ML estimates (not calculations).

Calculations on amorphous Ge6Se52Te42 with ML-r2SCAN with HSE06's shift (remark: a learned potential made the glass; this method failed a lab check) yield an estimated E_Tauc of 0.8 eV.
Calculations on amorphous Ta80W20 oxide with ML-r²SCAN (remark: a learned potential made the glass) yield a static relative permittivity of 18.
With ML-HSE06, we obtain for Bi2MoO6 (space group Pbcm, No. 57) a high-frequency relative permittivity of 5.8.
Calculations on ScS (100) (Fm-3m) on RbN3 (001) (I4/mcm) with ML-r2SCAN+rVV10 (remark: this method failed a lab check) yield a work of separation of 0.5 J/m^2.
Calculations on Eu3MnO6 (space group P-42m, No. 111) with ML-r2SCAN+U yield a plasma frequency of 0.5 eV.
Calculations on Gd3CdAlS7 (space group P6_3, No. 173) with ML-r²SCAN yield an effective mass of holes of 1.5 m_e.
With ML-r2SCAN with HSE06's shift, we obtain for amorphous 42.4Al2O3–27.1Na2O–30.5SiO2 (mol%) (remark: a learned potential made the glass; this method failed a lab check) an estimated E_Tauc of 5.4 eV.
With an ML model of the study of adsorption in HSE06 (starting from r2SCAN's structures), we obtain for Hf3C(0001) (space group R-3c, No. 167) a ΔE_H* (HSE06) of -1.4 eV.